Estimates, from a fitted model

For each compound: ML-estimated Debye temperature [K]; ML-estimated bulk modulus [GPa]
Ag7 Eu3 Pd3 Pr3 Sn4: 182 66
Be13 Se1: 967 120
Ag1 O6 Te2 Y1: 268 53
Gd1 Ni1 P1: 330 110
Gd4.85Ho0.15Al3: 232 54
Zr2CoOs5B2: 386 310
Au1 H1 P1 (Cmcm): 185 38
Fe1 H3 O3: 548 59